Rough figures, taken from calculations and perturbed at random.

Note on a calcium–hydrogen defect pair (Ca_Al–H_i) in alpha-Al2O3: transition level below conduction band (0/-2) with approximate HSE is 2.27 eV.
The predicted top of the highest hop in which the guest moves for Au migration by the vacancy mechanism in W (Im-3m, bcc, on W's site, paired with a vacancy of W), using approximate r²SCAN, is about 0.6 eV.
Evaluating the metastable transition level below conduction band (-1/-2) for a vacancy–hydrogen defect pair (Vac_Si–H_i) in beta-Si3N4 (P63/m, #176) (remark: the host may rearrange around v_Si–H_i(-1)) with approximate HSE gives about 3.25 eV.
Approximate HSE transition level above valence band (-1/-2) for a nitrogen–vacancy defect pair (NC–VSi) in 4H-SiC (P63mc, #186) (remark: N_C–v_Si can rearrange into a lower defect): about 2.5 eV.
This section concerns vanadium hopping between interstitial positions in Si (Fd-3m, #227, diamond-cubic, net charge 0, unpaired electrons: 1) (remark: If the spin changes on the way, to 5 unpaired electrons, the barrier in r2SCAN could be as low as 1.18 eV; In HSE06 the form with 5 unpaired electrons is 0.09 eV lower, and its own barrier is 1.00 eV; If the spin changes on the way, to 3 unpaired electrons, the barrier in r2SCAN could be as low as 1.38 eV; If the spin changes on the way, to 3 unpaired electrons, the barrier in HSE06 could be as low as 1.12 eV), whose migration barrier (in all three dimensions) in approximate HSE is about 1.6 eV.
Approximate r2SCAN+rVV10 predicts the work of separation for a film of tetragonal Fe2B(101) on AlB2-type YSi2(10-10) to be 3.7 J/m².
For the wurtzite-stannite Cu2MgSiSe4(110)/hexagonal AlN(10-10) heterointerface, the approximate r2SCAN+rVV10 with HSE06 band edges valence offset (film less substrate) is 2.40 eV.
Question: For a zirconium–oxygen defect pair (Zr_La–O_i) in hexagonal La2O3, what is the binding energy (positive if they attract) (Zr_La(+1) + O_i(-2) → Zr_La–O_i(-1)) in approximate r²SCAN? Answer: 1.34 eV.
Applied to a tin–nitrogen defect pair (Sn_Hf–N_i) in monoclinic HfO2 (P21/c, #14) (remark: N_i can rearrange into a lower defect), approximate r²SCAN gives the binding energy (positive if they attract) (Sn_Hf(0) + N_i(0) → Sn_Hf–N_i(0)) as 0.40 eV.
